Machine-learning estimates, not calculations

At the estimated r2SCAN+rVV10 level, P-62m TaN(10-11) on Pbcn BiVO4(010) (remark: this method failed a lab check: work of separation) shows a work of separation of 1.8 J/m².
According to estimated r2SCAN+rVV10, tetragonal Ti5Si4(100) deposited on orthorhombic BaAu2P4(011) (remark: this method failed a lab check: work of separation) has a work of separation of 2.5 J/m².
At the estimated r2SCAN+rVV10 level, L12 TmIn3(100) deposited on cubic Ca(100) shows a work of separation of 1.6 J/m².
At the estimated r2SCAN+rVV10 level, orthorhombic P2O5(100) deposited on monoclinic LuTaO4(010) shows a work of separation of 0.3 J/m².
At the estimated r2SCAN+rVV10 level, inverse perovskite Ti3AlN(100) deposited on hexagonal KSnAs(10-10) (remark: this method failed a lab check: work of separation) shows a work of separation of 1.5 J/m².
According to estimated r2SCAN+rVV10, hexagonal Ti(0001) deposited on tetragonal Nb3Si(100) has a work of separation of 4.4 J/m².
According to estimated r2SCAN+rVV10, Pm-3m HoHg(111) on Pm-3m TiTc(100) has a work of separation of 3.6 J/m².
At the estimated r2SCAN+rVV10 level, tetragonal BaCu2O2(001) deposited on orthorhombic Cs2S3(010) shows a work of separation of 0.8 J/m².
According to estimated r2SCAN+rVV10, ζ-Fe2N-type V2C(111) deposited on cubic MgPd(100) has a work of separation of 3.6 J/m².
According to estimated r2SCAN+rVV10, hexagonal Nb2GaC(0001) deposited on trigonal BaMg2Sb2(0001) (remark: this method failed a lab check: work of separation) has a work of separation of 2.2 J/m².
At the estimated r2SCAN+rVV10 level, Ta-terminated Ta2AlC(0001) with a Pt(111) overlayer (remark: this method has passed no lab check, and failed one on pairs that react) shows a work of separation of 6 J/m².
According to estimated r2SCAN+rVV10, hexagonal Cd(0001) deposited on rhombohedral Sb2TeSe2(0001) (remark: this method failed a lab check: work of separation) has a work of separation of 0.4 J/m².
At the estimated r2SCAN+rVV10 level, C2/c BiVO4(11-1) on Pmc21 AlGaN2(010) [wurtzite (10-10)] shows a work of separation of 1.1 J/m².
According to estimated r2SCAN+rVV10, Fd-3m ScNi2(100) on Fm-3m Ni(100) has a work of separation of 4.7 J/m².
At the estimated r2SCAN+rVV10 level, tetragonal W2B(101) deposited on cubic NiAl(111) shows a work of separation of 5 J/m².
At the estimated r2SCAN+rVV10 level, hexagonal MoN(11-20) deposited on hexagonal TaS2(0001) shows a work of separation of 1.8 J/m².